Throughout this document, values are a machine-learned model's estimates of what the named functional would produce, not calculations or measurements. Some random noise has been added.

The ML-predicted HSE06 association energy (neutral defects, positive = bound) for the V(O)-Ru(N) complex in disilicon dinitride oxide (Si2N2O) (Cmc2_1, #36) is 2.8 eV.
For interstitial Cl next to interstitial Fe in cubic Y2O3 (Ia-3), we find the ML-predicted HSE06 E$_b$ (positive if bound) for neutral pair from neutral constituents to be about 4.2 eV.
The binding energy (positive if they attract) (between neutral defects) that ML-predicted HSE06 assigns to the Ti–Zr complex (Ti_La–Zr_i) in A-lanthanum(III) oxide is 1.2 eV.
Result for the Te_{O}-Pd_{i} associate in HfO2 (Pca21, No. 29), ML-predicted HSE06 level, binding energy (positive if bound) for neutral defects: about 1.68 eV.
The table lists the ML-predicted HSE06 binding energy for a pair of adjacent defects in 1L-MoSe2 comprising one Y atom in place of a host Mo atom and one Au atom adsorbed on the sheet (remark: all defects neutral) as about 1.02 eV.
According to ML-predicted HSE06, the binding energy of the complex (neutral pair from neutral constituents, positive if bound) for the Ti_i–Bi_C center in 4H-SiC equals 0.52 eV.
ML-predicted HSE06 | the Te_As–V_B complex in cubic BAs | binding energy E_b for neutral defects (positive means attraction) | 1.7 eV
The ML-predicted HSE06 value of the E$_{bind}$ (positive means attraction) for neutral pair from neutral constituents for a P$_{\mathrm{O}}$-Pd$_{\mathrm{Si}}$ pair in sinoite (Si$_2$N$_2$O) is about 3.22 eV.
The ML-predicted HSE06 result for the pair binding energy (energy released on pairing) for neutral defects of a vacancy–B defect pair (Vac<sub>Zn</sub>–B<sub>i</sub>) in zinc blende ZnTe is about 4.5 eV.
